Estimated by a model fitted to DFT

We ran ML-predicted HSE06 on Fe on Si's site next to Ga on Si's site in β-Si3N4 in P63/m and found that its association energy ((Fe_Si–Ga_Si)^• formed from Fe_Si^• + Ga_Si^×, positive if bound) is 0.44 eV.
When W migration by the interstitial mechanism in HfO2 in Pca21 (polar orthorhombic, charge +4) is calculated with ML-estimated r2SCAN, the migration barrier is 2.73 eV.
We ran ML-estimated HSE06 on a complex of interstitial Na and Sb at the Al position in α-alumina in R-3c (remark: shallow levels aren't counted) and found that its (3+/+) level's depth below the conduction band minimum is 4.05 eV.
We ran ML-estimated HSE06 on a complex of interstitial Cu and W at the Zr position in baddeleyite (zirconia) (remark: shallow levels aren't counted) and found that its (4+/3+) level relative to the valence band maximum is 1.79 eV.
When a complex of interstitial Ni and Br at the S position in 2H-molybdenum disulfide in P63/mmc is calculated with estimated HSE06, the association energy ((Br_S–Ni_i)^• formed from Br_S^• + Ni_i^×, positive if bound) is -0.07 eV.
We ran estimated HSE06 on Li on Y's site next to Zr on Y's site in cubic Y2O3 in Ia-3 (remark: shallow levels aren't counted) and found that its (0/-) level relative to the valence band maximum is 1.08 eV.
When a complex of interstitial Mn and Cl at the C position in 4H-silicon carbide in P63mc is calculated with estimated HSE06 (remark: shallow levels aren't counted), the (2+/+) level relative to the valence band maximum is 2.14 eV.
When Li on B's site next to interstitial H in h-BN in P63/mmc is calculated with ML-estimated HSE06, the association energy ((Li_B–H_i)′ formed from Li_B′′ + H_i^•, positive if bound) is 4.76 eV.
We ran ML-HSE06 on Fe on Si's site next to Lu on Si's site in ZrSiO4 in I41/amd and found that its association energy ((Fe_Si–Lu_Si)′′ formed from Fe_Si′ + Lu_Si′, positive if bound) is -0.22 eV.
When interstitial K next to interstitial Mn in zinc-blende SiGe in F-43m (an ordered alloy) is calculated with ML-predicted HSE06, the association energy (n-type limit, EF = Ec, positive if bound) is 0.34 eV.
We ran ML-r2SCAN on Nb interstitial migration in diamond-cubic silicon in Fd-3m (q=+1) and found that its migration barrier is 2.02 eV.
When Br on N's site next to C on Ga's site in wurtzite GaN in P63mc is calculated with ML-HSE06, the association energy ((Br_N–C_Ga)^••• formed from Br_N^•• + C_Ga^•, positive if bound) is 0.36 eV.
We ran estimated HSE06 on a complex of Mg at the Ga position and As at the O position in monoclinic gallium oxide (remark: shallow levels aren't counted) and found that its (4+/2+) level relative to the valence band maximum is 1.53 eV.
We ran surrogate r2SCAN on F interstitial migration in tetragonal strontium titanate in I4/mcm (q=+1) and found that its migration barrier is 1.74 eV.
When Ta interstitial migration in ordered ferroelectric Hf0.5Zr0.5O2 in Pc (q=0) is calculated with ML-estimated HSE06, the migration barrier is 1.96 eV.
When a complex of Cu at the Si position and B at the Si position in sinoite (disilicon dinitride oxide) is calculated with estimated HSE06 (remark: shallow levels aren't counted), the (-/2-) level relative to the valence band maximum is 2.03 eV.
We ran surrogate HSE06 on Fe on Al's site next to Te on As's site in zinc-blende AlAs in F-43m (remark: shallow levels aren't counted) and found that its (+/0) level relative to the valence band maximum is 0.52 eV.
We ran estimated HSE06 on B interstitial migration in rutile germanium dioxide in P42/mnm (q=+3) and found that its migration barrier is 0.98 eV.
When a complex of interstitial N and Se at the P position in zinc-blende gallium phosphide is calculated with ML-estimated HSE06, the association energy ((Se_P–N_i)^× formed from Se_P^• + N_i′, positive if bound) is 0.65 eV.
When a complex of Ge at the Al position and C at the Al position in wurtzite aluminum nitride is calculated with ML-predicted HSE06 (remark: shallow levels aren't counted), the (2+/+) level's depth below the conduction band minimum is 2.14 eV.
We ran ML-HSE06 on a complex of Zn at the Ga position and F at the As position in zinc-blende gallium arsenide in F-43m and found that its association energy ((F_As–Zn_Ga)′ formed from F_As^× + Zn_Ga′, positive if bound) is 0.5 eV.
When W interstitial migration in rutile tin dioxide in P42/mnm (q=+5) is calculated with ML-predicted HSE06, the migration barrier is 1.47 eV.
We ran ML-estimated HSE06 on a complex of interstitial Li and a vacant P site in zinc-blende indium phosphide in F-43m and found that its association energy (EF = Ev + Eg/2, positive if bound) is 0.06 eV.
We ran estimated HSE06 on vacancy-assisted diffusion of substitutional Mn on Ge sites in diamond-cubic germanium in Fd-3m (q=+2) and found that its migration barrier is 1.17 eV.